Learned estimates of DFT results

| formula | symmetry | case | theory | remark | transition level ε(0/−) measured from the VBM [eV] |
|---|---|---|---|---|---|
| Sr3Ga2P4 | #15 | Sb dopant on a Ga site (Sb(Ga)) | ML-r2SCAN with HSE06 band edges | further charges may be stable | 1.52 |
| Ba2BiScO6 | P21/c | Ba on Sc's site | ML-r2SCAN with HSE06 band edges | further charges may be stable | 1.06 |
| CaMg3(CO3)4 | #155 | Li dopant on a Mg site (Li(Mg)) | ML-HSE06 | further charges may be stable | 0.84 |
| LiZn2InTe4 | #121 | Zn antisite on the In site (Zn(In)) | ML-HSE06 | further charges may be stable | 0.10 |
| InLaN2 | #26 | interstitial N (N(i)) | ML-r2SCAN with HSE06 band edges | further charges may be stable | 1.39 |
| AgMg2GaSe4 | #121 | Mg vacancy (V(Mg)) | ML-HSE06 | further charges may be stable | 0.76 |
| SbS2 | #12 | S vacancy (V(S)) | ML-r2SCAN+rVV10 with HSE06 band edges | further charges may be stable | 1.19 |
| BaBi2O6 | #162 | Pb dopant on a Bi site (Pb(Bi)) | ML-HSE06 | further charges may be stable | 1.32 |
| CsK5Mg6F18 | #12 | Mg vacancy (V(Mg)) | ML-r2SCAN with HSE06 band edges | further charges may be stable | 2.14 |
| LiSi2Ni3BiO12 | #5 | Te dopant on a Si site (Te(Si)) | ML-HSE06 | further charges may be stable | 1.95 |
| IrPS | #198 | Sn dopant on a S site (Sn(S)) | ML-HSE06 | further charges may be stable | 1.23 |
| barium disulfide | #15 | P dopant on a S site (P(S)) | ML-r2SCAN+rVV10 with HSE06 band edges | further charges may be stable | 1.53 |